Machine-learning estimates, not calculations

wurtzite BeO, As interstitial migration, q=+3 | ML-estimated r2SCAN | migration barrier 1.97 eV
β-Ga₂O₃, B interstitial migration, q=+1 | surrogate r2SCAN | migration barrier 1.22 eV
rutile TiO₂, Pd interstitial migration, q=+4 | surrogate r2SCAN | migration barrier 1.67 eV
zircon-type ZrSiO₄, Ge interstitial migration, q=+4 | ML-r2SCAN | migration barrier 1.01 eV
3C-SiC, Mo interstitial migration, q=+3 | ML-r2SCAN | migration barrier 2.52 eV
SnO (space group P4/nmm), Hf migration by the interstitial mechanism, tetragonal, charge +4 | estimated r2SCAN | migration barrier 1.21 eV
diamond-cubic Si, C interstitial migration, q=-1 | estimated r2SCAN | migration barrier 0.62 eV
zinc blende AlAs, Be interstitial migration, q=+2 | estimated HSE06 | migration barrier 0.5 eV
rhombohedral YOF, Hf interstitial migration, q=+2 | ML-r2SCAN | migration barrier 1.88 eV
tetragonal ZrO₂, Ar interstitial migration, q=0 | ML-HSE06 | migration barrier 1.35 eV
bixbyite In₂O₃, C interstitial migration, q=+4 | surrogate r2SCAN | migration barrier 1.7 eV
wurtzite ZnO, La–vacancy pair moving on the Zn sublattice, q=-1 | ML-estimated r2SCAN | migration barrier 1.6 eV
zinc blende CdTe, Zr interstitial migration, q=+2 | ML-HSE06 | migration barrier 1.31 eV
HfSiO4 (space group I41/amd), Cu migration by the interstitial mechanism, zircon-type, charge 0 | estimated r2SCAN | migration barrier 0.13 eV
diamond-cubic C, O–vacancy pair moving on the C sublattice, q=+1 | ML-predicted r2SCAN | migration barrier 5.87 eV
zinc blende InP, He interstitial migration, q=0 | estimated HSE06 | migration barrier 0.79 eV
Al2O3 (space group C2/m), Br migration by the vacancy mechanism, θ-phase, on O's site, paired with a vacancy of O, charge +1 | surrogate HSE06 | migration barrier 4.37 eV
bcc Mo, Te–vacancy pair moving on the Mo sublattice | estimated r2SCAN | migration barrier 1.7 eV
GaP (space group F-43m), Sn migration by the interstitial mechanism, zinc-blende, charge 0 | ML-predicted r2SCAN | migration barrier 0.88 eV
diamond-cubic Ge, Ta interstitial migration, q=+2 | ML-predicted r2SCAN | migration barrier 1.76 eV
rhombohedral LaAlO₃, Mn interstitial migration, q=+1 | ML-estimated r2SCAN | migration barrier 1.22 eV
fluorite-type NiSi₂, Ga–vacancy pair moving on the Ni sublattice | estimated r2SCAN | migration barrier 3.45 eV
ZnS (space group F-43m), Sc migration by the vacancy mechanism, zinc-blende, on Zn's site, paired with a vacancy of Zn, charge -1 | ML-estimated r2SCAN | migration barrier 1.55 eV
fcc Rh, Pt–vacancy pair moving on the Rh sublattice | ML-r2SCAN | migration barrier 1.91 eV